ML-DFT (r2SCAN) predicts that HfTa3O6 (R-3) has a compression modulus of 159 GPa.